# Properties predicted by machine learning for possibly hypothetical materials (not simulated directly)

With ML-DFT-r2SCAN, we obtain for cubic La₃₁Y (110) (space group Pm3̄m) a workfunction of 2.90 eV.
With an ML model of a dielectric-dependent hybrid with spin–orbit coupling, we obtain for a BaHfₓTi₁₋ₓO₃ (x = 0.25)/CaSnO₃ heterostructure, strained to BaZr₀.₅Ti₀.₅O₃ (001) (remark: this method failed a lab check) a CBO (CaSnO₃ relative to BaHf₀.₂₅Ti₀.₇₅O₃) of 0.21 eV.